Neural-network predictions for known or invented materials (not first-principles results)

| Compound | Space group | Method | Drude plasma frequency [eV] |
|---|---|---|---|
| PdSc3S | Cmcm, no. 63 | ML-r²SCAN | 2.6 |
| Zn5Au4Y2 | Fmmm, no. 69 | ML-r²SCAN | 4.0 |
| V4Mo2C5 | C2/m | ML-r²SCAN | 3.7 |
| Y2Rh3GaSi4 | P-4m2 | ML-r²SCAN | 4.6 |